# A fitted model's guesses (not simulated directly)

compound  method  remark  work of separation [J/m²]
AuBr bilayer  ML-r²SCAN+rVV10  this method failed a lab check  0.255
bilayer LuHCl  ML-r²SCAN+rVV10  this method failed a lab check  0.236
Mg2In2Te5 bilayer  ML-r²SCAN+rVV10  this method failed a lab check  0.244
TiAg2Cl6 bilayer  ML-r²SCAN+rVV10  this method failed a lab check  0.237
bilayer Nb2PdSe6  ML-r²SCAN+rVV10  this method failed a lab check  0.355
RuPdTe5 bilayer  ML-r²SCAN+rVV10  this method failed a lab check  0.573
PbCl2 bilayer  ML-r²SCAN+rVV10  this method failed a lab check  0.254
La2TeI2 bilayer  ML-r²SCAN+rVV10  this method failed a lab check  0.206
Cu2Ga2Se5 bilayer  ML-r²SCAN+rVV10  this method failed a lab check  0.326
PdBr2 bilayer  ML-r²SCAN+rVV10  this method failed a lab check  0.262
bilayer GaPbTe  ML-r²SCAN+rVV10  this method failed a lab check  0.263
Tb2GeBr2 bilayer  ML-r²SCAN+rVV10  this method failed a lab check  0.224
Ca2CuO2Br2 bilayer  ML-r²SCAN+rVV10  this method failed a lab check  0.274
PdSeO3 bilayer  ML-r²SCAN+rVV10  this method failed a lab check  0.408
bilayer HfS  ML-r²SCAN+rVV10  this method failed a lab check  0.520
PbH bilayer  ML-r²SCAN+rVV10  this method failed a lab check  0.343
TaOF3 bilayer  ML-r²SCAN+rVV10  this method failed a lab check  0.387
SiSe2 bilayer  ML-r²SCAN+rVV10  this method failed a lab check  0.248
bilayer Ca3Cu2O4Br2  ML-r²SCAN+rVV10  this method failed a lab check  0.301
bilayer VFeSe4  ML-r²SCAN+rVV10  this method failed a lab check  0.369
SiPHO3 bilayer  ML-r²SCAN+rVV10  this method failed a lab check  0.196
SiAs2 bilayer  ML-r²SCAN+rVV10  this method failed a lab check  0.291
bilayer GeSb2Te4  ML-r²SCAN+rVV10  this method failed a lab check  0.328
TlAlP2S6 bilayer  ML-r²SCAN+rVV10  this method failed a lab check  0.252
Ni2BiTe2 bilayer  ML-r²SCAN+rVV10  this method failed a lab check  0.443
bilayer In2Te5  ML-r²SCAN+rVV10  this method failed a lab check  0.283
LiB(OH)4 bilayer  ML-r²SCAN+rVV10  this method failed a lab check  0.574
Nb3TeBr7 bilayer  ML-r²SCAN+rVV10  this method failed a lab check  0.247
bilayer Sb2TeS2  ML-r²SCAN+rVV10  this method failed a lab check  0.298
P2S2Se bilayer  ML-r²SCAN+rVV10  this method failed a lab check  0.257
TaIrS5 bilayer  ML-r²SCAN+rVV10  this method failed a lab check  0.342
HfTeSe bilayer  ML-r²SCAN+rVV10  this method failed a lab check  0.287